## cubic Nd3InN [Pm-3m]
ML-r2SCAN results
E_f: -1.1 eV atom⁻¹

## orthorhombic Ta2Nb3O12 [Pbcn]
ML-r2SCAN results
E_f: -2.9 eV atom⁻¹

## monoclinic K2GaNpTe4 [P21/m]
ML-r2SCAN+rVV10 results
E_f: -1.1 eV atom⁻¹

## Dy2Zr22In14N33 [P212121]
ML-r2SCAN results
E_f: -1.4 eV atom⁻¹